These calculated values have been blurred a little, so none is exact

crystal; symmetry; case; method; result
β-Ga2O3; C2/m; Zn on Ga's site next to Zr on Ga's site; approximate HSE; transition level above valence band (+1/0) 0.4 eV
C; Fd-3m, #227; substitutional magnesium; approximate HSE; transition level below conduction band (+1/0) 4.62 eV